Machine-learning estimates, not calculations

Crystal & Case & Method & Result \\
\hline
anatase TiO2 & Be_{Ti}–O_{i} complex & estimated hybrid DFT (HSE06) & E_bind for Be_{Ti}⁰ + O_{i}⁰ → (Be_{Ti}–O_{i})⁰ (positive if bound) 1.59 eV \\
zircon-type ZrSiO4 & W_{Zr}–Li_{i} complex & estimated hybrid DFT (HSE06) & E_bind for W_{Zr}¹⁻ + Li_{i}¹⁻ → (W_{Zr}–Li_{i})²⁻ (positive if bound) 1.54 eV \\